Machine-learning estimates, not calculations

a MnBi (10-10)/RbDyO2 (10-14) junction was studied in surrogate r2SCAN+rVV10 (remark: this method failed a lab check: work of separation), where its work of separation equals 0.42 J/m².
Within surrogate r2SCAN+rVV10, P63/mmc Ti(10-11) on P63/mmc Pt2B(10-10) is found to have a work of separation of 5.31 J/m².
a Nb2GaC (0001)/IrO2 (110) junction was studied in surrogate r2SCAN+rVV10, where its work of separation equals 5 J/m².
Within surrogate r2SCAN+rVV10, an Au (110)/RuAl (110) junction is found to have a work of separation of 3.29 J/m².
I4/mmm CaO2(001) on P42/mnm MgF2(100) was studied in surrogate r2SCAN+rVV10, where its work of separation equals 0.27 J/m².
Within surrogate r2SCAN+rVV10, Mo(110) on IrO2(110) (rutile structure) (remark: this method has passed no lab check, and failed one on pairs that react) is found to have a work of separation of 3.98 J/m².
Within surrogate r2SCAN+rVV10, a Cr3Si (110)/TiSi (001) junction is found to have a work of separation of 4.57 J/m².
Within surrogate r2SCAN+rVV10, a BaSnO3 (110)/CoAl2O4 (110) junction is found to have a work of separation of 3.14 J/m².
Fm-3m Ag(110) on R-3m PdCoO2(01-15) was studied in surrogate r2SCAN+rVV10, where its work of separation equals 1.94 J/m².
an Ac (110)/Pd3Sn (111) junction was studied in surrogate r2SCAN+rVV10, where its work of separation equals 2.47 J/m².
Al(001) on Al-ended Ti2AlC(0001) (211 MAX structure) was studied in surrogate r2SCAN+rVV10 (remark: this method has passed no lab check, and failed one on pairs that react), where its work of separation equals 2.19 J/m².
Within surrogate r2SCAN+rVV10, a Cu2CdSnTe4 (001)/RuTe2 (110) junction is found to have a work of separation of 0.58 J/m².
a CaMg2N2 (0001)/Sb2Te2Se (0001) junction was studied in surrogate r2SCAN+rVV10, where its work of separation equals 0.43 J/m².
Fm-3m PtIn2(111) on P63/mmc Mg(0001) was studied in surrogate r2SCAN+rVV10, where its work of separation equals 1.48 J/m².
a NiSb2 (010)/TlSbTe2 (11-20) junction was studied in surrogate r2SCAN+rVV10 (remark: this method failed a lab check: work of separation), where its work of separation equals 0.52 J/m².
Within surrogate r2SCAN+rVV10, a ZrSi (111)/PdTe (10-11) junction is found to have a work of separation of 2.06 J/m².